All values below are estimates from a machine-learned model of what the named method would give, not calculations or measurements. Some random noise has been added.

ML-hybrid DFT (HSE06) binding energy (energy cost of separating the pair) for neutral defects for W on N's site next to interstitial H in Si2N2O (Cmc21): 3.9 eV.
When NaCl(001) coated with Sb(0001), with 9.7e14 atoms/cm² of S at the boundary (remark: this method failed a lab check: a work of adhesion's change between two substrates) is treated with ML-r2SCAN+rVV10, the relaxed work of adhesion is 0.3 J/m2.
System: Bi on S's site next to Br on S's site in 2H-WS2 (P63/mmc); functional: ML-hybrid DFT (HSE06); pairing energy (neutral defects, energy cost of separating the pair): about 1.0 eV.
ML-hybrid DFT (HSE06) pair binding energy (positive if bound) for neutral defects for Nb at an interstitial site complexed with a Pt substitutional (Nb_i–Pt_Si) in silicon: about 1.7 eV.
In this work, the interfacial work of separation for Al3Sc(111) deposited over 0.60 ML of B on C49-type TiSi2(001) (remark: not checked against measurements) at the ML-DFT (r2SCAN) level is 2.24 J/m2.
For Na on Si's site next to interstitial N in HfSiO4 (I41/amd), the pair binding energy for neutral pair from neutral constituents (positive if bound) at the ML-hybrid DFT (HSE06) level of theory is 4.61 eV.
Estimated relaxed work of separation (impurity left on the energetically preferred surface) for Cu(111) in contact with LiTaO3(10-10) across an interface containing a sheet density of 3.6e14 C atoms per cm² (remark: not checked against measurements) (ML-DFT (r2SCAN)): about 0.7 J/m2.
As for Ru(0001) deposited over C at a coverage of 1/3 ML on BaSO4(100) (remark: not checked against measurements), the film-substrate work of separation (including relaxation, with the impurity remaining on the surface where it is more stable) with ML-DFT (r2SCAN) comes out at about 0.26 J/m2.
Based on ML-DFT (r2SCAN), the interfacial dopant segregation energy for a single W interstitial at the plane of contact between Sr5Ge3 (relaxed from COD 8101451) and Si(110) (remark: an idealized interface) is estimated at about -2.1 eV.
We report the ML-r2SCAN+rVV10 relaxed separation energy per unit area for NiAl(110) on WB(112) with 0.55 ML of Cl between them (remark: this method has passed no lab check, and failed one on pairs that react) as 0.7 J/m2.
Method: ML-hybrid DFT (HSE06); property: attachment energy (one extra neutral interstitial joining a neutral cluster, positive if bound); structure: interstitial Ti held at a complex of one vacancy and one Zn on adjoining lattice sites in silicon; value: 3.0 eV.
As for the Ta(110)/Nb2O5(111) junction incorporating 6.9 N atoms per square nanometre (remark: not checked against measurements), the separation energy per unit area (after relaxation, impurity kept on the side that minimizes the energy) with ML-DFT (r2SCAN) comes out at about 1.5 J/m2.
Question: For ScGe on Si(001) with a single H interstitial at the interface (remark: an idealized interface), what is the bulk-to-interface segregation energy in ML-DFT (r2SCAN)? Answer: about -1.5 eV.
With exchange and correlation described by ML-hybrid DFT (HSE06), the association energy (neutral defects, positive means attraction) for a pair made of a substitutional vanadium impurity and a substitutional Cu impurity in Si is 1.83 eV.
The short answer is that the ML-DFT (r2SCAN) interfacial dopant segregation energy for interstitial Mo at the Zr5Ge3/Si(110) interface (remark: an idealized interface) is -2.8 eV.
Modelling Au(001)/LiYF4(112) with 1/2 ML of B between film and substrate (remark: this method failed a lab check: a work of adhesion's change between two substrates) with ML-r2SCAN+rVV10, one finds that the interfacial work of separation (both surfaces relaxed, impurity retained by the one that binds it more strongly) is 0.6 J/m2.
The ML-hybrid DFT (HSE06) prediction for the E_bind (isolated defects minus complex) for neutral pair from neutral constituents of the W_i-C_Si associate in zinc-blende SiGe (F-43m, cubic, chemically ordered alloy) is 0.2 eV.
